ML-DFT (r2SCAN) gives Na2Cr2SiSe6 (C2/m, No. 12) (remark: without LO-TO splitting) a highest phonon wavenumber at q = 0 (without LO–TO splitting) of 339 cm⁻¹. ML-r²SCAN+rVV10 predicts that HgNpSnCl6 (P312, No. 149) has an enthalpy of formation of -1.53 eV per atom.